Estimated by a model fitted to DFT

A complex of a Ga_Si substitution and tin replacing a silicon atom in β-Si3N4 was studied in ML-estimated HSE06, where its binding energy for E_F pinned at mid-gap equals -0.09 eV.

Within surrogate HSE06, the Si_Hf-Fe_i pair in monoclinic HfO2 is found to have a charge-neutral pair binding energy of 1.25 eV.